A fitted model's guesses for known or invented materials (not calculations)

| compound | symmetry | system | method | median free path (heat carriers) [nm] |
|---|---|---|---|---|
| Ga20P3Se9S3N9 | P321 | at 300 K | ML-r2SCAN meta-GGA | 126 |